Estimates, from a fitted model

Columns: ML-estimated optical dielectric constant; ML-estimated band gap [eV]
K₂B₇S₁₄H₅: 3.8, 3.67
MnBi₀.₀₆Sb₁.₉₄Te₄: 30, 0.17
Bi₀.₄Y₀.₆VO₄: 4.7, 2.68
Pd₂Gd₂O₇: 7.6, 1.56
Cr₁.₉₈HgGa₀.₀₂S₄: 8, 1.35
RuAs₃: 20, 0.47
Pt₀.₉₉₅Ni₀.₀₀₅As₂: 25, 0.52
Li₀.₁₉₈Ag₀.₀₀₂CdP₂ (I4₁22, #98): 9, 1.62
CaF₀.₂Cl₁.₈: 2.8, 7.44
AlYSiO₅: 3.2, 7.56
Sr₀.₀₄Ca₀.₉₆TiO₃: 5.4, 3.33
AlPbF5: 2.6, 6.10
LiHgCl3: 3.3, 4.17
Ba0.9Sn0.1Te: 6.2, 2.33
K₀.₈₅Ag₀.₁₅F: 1.9, 5.65
Li₂ClF₅: 2.1, 4.34
Nd2CdO4 (I4/mmm): 4.4, 3.71
H4ClP: 2.9, 6.11
Al₀.₈₆In₀.₁₄N: 4.4, 4.64
Cu₀.₀₅SZn₀.₉₅: 5.2, 3.13
Co₀.₄₁Zn₀.₅₉O (Fm3̄m, #225): 4.6, 2.91
Mn₀.₁Mg₂.₉Nb₂CoO₉: 4.1, 2.66
V₂ZnSe₄ (Fd3̄m, #227): 10, 0.79
GdSbO4: 4.0, 4.31
FeHoF₆: 2.2, 3.91
Ca₃Sb₀.₈₈Bi₁.₁₂: 11, 0.70
CsGeBi₃B₄S₁₃: 6.4, 1.98
Fe₀.₉Cu₀.₁Cr₂S₄: 12, 0.98
NiTmTe₂: 14, 0.36
Ru₂SnAg₂BaSe₈: 11, 0.63
Eu2ZnGa3P5: 11, 1.05
AuNdO₃: 5.2, 2.40